# Neural-network predictions

ML-r2SCAN + spin-orbit coupling run on rhombohedral CaLiP (#146) finished: conduction spin splitting coefficient α = 0.0586 eV Å